# Neural-network predictions for real and hypothetical materials (not simulated directly)

## M'-GdTaO₄ (010) covered by cubic Li₂S (111)
ML-r2SCAN+rVV10 results
interface dipole: -0.5 eV

## tetragonal CdSnAs₂ (100) covered by cubic Si (100)
ML-r2SCAN+rVV10 results
interface dipole: 0.3 eV

## hexagonal CdSe (101̄0) covered by tetragonal InGaP₂ (100) [zincblende (110)]
ML-r2SCAN+rVV10 results
interface dipole: -0.2 eV

## Pnnm OsSb2(010) on I4/mmm RbAgO(110)
ML-r2SCAN+rVV10 results
interface dipole: 2.2 eV

## tetragonal BaHfN₂ (001) covered by tetragonal MoO₂ (100)
ML-r2SCAN+rVV10 results
interface dipole: 3.7 eV

## fluorite-type HgF₂ (100) covered by orthorhombic CrB (010)
ML-r2SCAN+rVV10 results
interface dipole: -2.6 eV

## tetragonal ZnCN₂ (110) covered by cubic SrO (100)
ML-r2SCAN+rVV10 results
interface dipole: -1.7 eV

## Fm-3m NiSi2(111) on C2/m HgCdO2(010)
ML-r2SCAN+rVV10 results
interface dipole: 0.4 eV

## cubic SrTiO₃ (110) covered by orthorhombic YF₃ (010)
ML-r2SCAN+rVV10 results
interface dipole: 0.5 eV

## rhombohedral BiFeO₃ (112̄0) covered by cubic ZrRh₃ (110)
ML-r2SCAN+rVV10 results
interface dipole: -0.8 eV

## cubic CaO (100) covered by hexagonal Co (101̄0)
ML-r2SCAN+rVV10 results
interface dipole: 2.7 eV

## Ruddlesden-Popper Ca₃Ti₂O₇ (100) covered by cubic SrTiO₃ (100)
ML-r2SCAN+rVV10 results
interface dipole: 2.3 eV

## zinc-blende AlSb (110) covered by tetragonal Y₂BiO₂ (001)
ML-r2SCAN+rVV10 results
interface dipole: -0.5 eV

## tetragonal SnO₂ (100) covered by hexagonal InGaO₃ (0001)
ML-r2SCAN+rVV10 results
interface dipole: -0.8 eV

## rhombohedral KTbS₂ (0001) covered by rock-salt CdO (100)
ML-r2SCAN+rVV10 results
interface dipole: 2.1 eV

## rhombohedral RbLuS₂ (101̄4) covered by NiAs-type RhTe (101̄0)
ML-r2SCAN+rVV10 results
interface dipole: 0.7 eV

## cubic InP (111)A covered by tetragonal CuGaSe₂ (101), lattice match 2
ML-r2SCAN+rVV10 results
interface dipole: 0.4 eV

## orthorhombic Sb₂Se₃ (100) covered by tetragonal AgTcO₄ (001)
ML-r2SCAN+rVV10 results
interface dipole: 0.6 eV

## stannite Ag₂ZnSnS₄ (110) covered by zinc-blende AlSb (110)
ML-r2SCAN+rVV10 results
interface dipole: -0.6 eV

## triclinic CaGe₂O₅ (101̄) covered by orthorhombic PtF₄ (010)
ML-r2SCAN+rVV10 results
interface dipole: 2.9 eV

## P63/mmc WSe2(0001) on P-421m BaSe3(001), fit 2
ML-r2SCAN+rVV10 results
interface dipole: 0.0 eV

## orthorhombic MgB₇ (001) covered by hexagonal ZnO (101̄0)
ML-r2SCAN+rVV10 results
interface dipole: -0.1 eV

## SnSe (100) [Pnma] covered by hexagonal Hf (101̄1), lattice match 2
ML-r2SCAN+rVV10 results
interface dipole: 0.3 eV

## P-3m1 MgI2(0001) on R-3c LaAlO3(10-14)
ML-r2SCAN+rVV10 results
interface dipole: -0.2 eV

## orthorhombic MgB₄ (100) covered by cubic NaCl (100)
ML-r2SCAN+rVV10 results
interface dipole: -0.7 eV

## cubic TiNiSn (110) covered by tetragonal AlGaAs₂ (001) [zincblende (100)]
ML-r2SCAN+rVV10 results
interface dipole: -0.1 eV

## tetragonal SnO₂ (100) covered by tetragonal Sr₂TiO₄ (110)
ML-r2SCAN+rVV10 results
interface dipole: -1.9 eV

## trigonal Se (101̄0) covered by tetragonal SrTiN₂ (001)
ML-r2SCAN+rVV10 results
interface dipole: -2.3 eV

## tetragonal ZrO₂ (101) covered by hexagonal Ti₅Si₃ (101̄0)
ML-r2SCAN+rVV10 results
interface dipole: 0.1 eV

## trirutile MgTa₂O₆ (101) covered by rhombohedral PdCoO₂ (0001)
ML-r2SCAN+rVV10 results
interface dipole: -0.1 eV

## I-4 ZnGa2Te4(100) on P42/nmc HfO2(101)
ML-r2SCAN+rVV10 results
interface dipole: -0.2 eV

## orthorhombic Sr₃P₄ (100) covered by antifluorite Na₂O (111)
ML-r2SCAN+rVV10 results
interface dipole: -2.2 eV